Rough figures, taken from calculations and perturbed at random.

The entry for a Σ11(113) grain boundary in Cu with C in hole 1, in a 3-fold cell records the approximate r²SCAN (VASP, on a learned potential's structure, cutoff ev: 450, mesh ang: 48) GB segregation energy E$_{seg}$ per defect as -0.71 eV.
Property: GB segregation energy E$_{seg}$ per defect; system: the Ru(10$\bar{1}$1) GB with C_i at site 3; approximate DFT-r2SCAN value: -0.42 eV.
[approximate DFT-r2SCAN] The GB segregation energy E$_{seg}$ per defect for a Σ5 twist (100) grain boundary in W with C in hole 2 is -3.9 eV.
The approximate DFT-r2SCAN data give the GB segregation energy E$_{seg}$ per defect for a Σ = 13 (134) tungsten grain boundary with P in place of the tightly packed W atom and S in place of the loosely packed one as -1.6 eV.
With exchange and correlation described by approximate DFT-r2SCAN, the GB segregation energy E$_{seg}$ per defect for a Σ13(510) boundary in tungsten with boron atoms occupying interstices 1 and 3 is -3.45 eV.
For the Cu Σ9(221) GB with interstitial C (site 1) and substitutional O (large-volume site), we find the approximate r²SCAN (VASP, on a learned potential's structure, cutoff ev: 450, mesh ang: 32) GB segregation energy E$_{seg}$ per defect to be -0.56 eV.
Note that the approximate DFT-r2SCAN GB segregation energy E$_{seg}$ per defect for W Σ9(114) GB (structure 2) + Cl_i (site 2) + Cl_W (large-volume site) is about -2.6 eV.
The table lists the approximate r²SCAN (Ansatz, relaxing) GB segregation energy E$_{seg}$ per defect for a Σ3(111) grain boundary in Cu with S in hole 3 and its roomy atom taken out and its tight atom taken out, in a 3-fold cell as -1.13 eV.
Modelling a Σ19(331) grain boundary in Rh with N in hole 1 with approximate DFT-r2SCAN, one finds that the GB segregation energy E$_{seg}$ per defect is about -0.66 eV.
Property: GB segregation energy E$_{seg}$ per defect; system: a Ru (10$\bar{1}$2) GB with C segregated to interstice 3 and B to the expanded substitutional site (2-fold simulation cell); approximate DFT-r2SCAN value: -0.5 eV.
The approximate r²SCAN (Ansatz, on a learned potential's structure, mesh ang: 32) data give the GB segregation energy E$_{seg}$ per defect for W Σ3(112) GB (3× cell, F_i at site 1, P_i at site 3, S_W at the compressed site) as -0.96 eV.
The approximate LDA (VASP, on a learned potential's structure) prediction for the GB segregation energy E$_{seg}$ per defect of a Σ5(210) grain boundary in Cu with O in hole 1, in a 2-fold cell is about -1.46 eV.
Q: What is the approximate r²SCAN (Ansatz, on a learned potential's structure, grain ang: 11, mesh ang: 32) GB segregation energy E$_{seg}$ per defect for a Σ3(112) grain boundary in W with Si for its tight atom? A: -0.5 eV.
For Ru (11$\bar{2}$2) GB with C_i (site 1) + O_i (site 3), approximate r²SCAN (VASP, on a learned potential's structure, cutoff ev: 450, mesh ang: 32, semicore: True) gives the GB segregation energy E$_{seg}$ per defect as about -0.47 eV.
For a Σ9(221) coincidence-site-lattice boundary in rhodium hosting oxygen in interstitial cavity no. 1, the GB segregation energy E$_{seg}$ per defect expected from approximate DFT-r2SCAN is about -0.9 eV.
Entry for the Σ3 twist (110) molybdenum grain boundary with S substituting for Mo at the site of small atomic volume: approximate r²SCAN (Ansatz, on a learned potential's structure, coarse mesh) GB segregation energy E$_{seg}$ per defect = -1.31 eV.
The GB segregation energy E$_{seg}$ per defect for the W Σ3(112) grain boundary with P substituted at the loose site, according to approximate r²SCAN (Ansatz, on a learned potential's structure, mesh ang: 24, spin orbit: True), is -0.6 eV.
